According to ML-r2SCAN+rVV10 with HSE06 band edges, the 1L SnS2/Zn (0001) interface (remark: this method failed a lab check) has a barrier height Φ_Bn of 0.16 eV.
According to ML-r2SCAN+rVV10 with HSE06 band edges, the 1L WSi2N4/Re (10-10) interface (remark: this method failed a lab check) has a barrier height Φ_Bn of 0.76 eV.